Surrogate-model predictions for possibly hypothetical materials (not simulated directly).

1. Sc2Mn2CrAsS9 (space group Pnma): ML-r²SCAN electronic density of states at the Fermi level N(EF) 0.16 per eV per atom